* ML ZrSe3 in contact with ZrSiS: ML-r²SCAN+rVV10 with HSE06 band edges (remark: this method failed a lab check) Schottky barrier to the conduction band 0.39 eV